## Si0.625Ge0.3125Sn0.0625/Al0.5Ga0.5As0.75P0.25 interface, (001) orientation, at the in-plane lattice constant of GaAs
ML-HSE06 with spin–orbit coupling results
remark: this method failed a lab check
Ec(Al0.5Ga0.5As0.75P0.25) - Ec(Si0.625Ge0.3125Sn0.0625): 0.38 eV